Formula  Space group  Method  Remark  Result
I41/amd Sn(100) on P-3m1 MgO2H2(0001)  -  ML-r2SCAN+rVV10  this method failed a lab check  W_sep 0.30 J/m^2
OsReBa6N6(11-23) surface  R3m  ML-DFT-r2SCAN  -  surface energy σ 0.50 J/m^2
ordered In0.2Sc0.8N  Cmc21  ML-DD-r2SCANH with spin-orbit coupling  -  predicted band gap 1.76 eV
AlY2Ge  P21/m  ML-DFT-PBEsol  -  predicted band gap 0.00 eV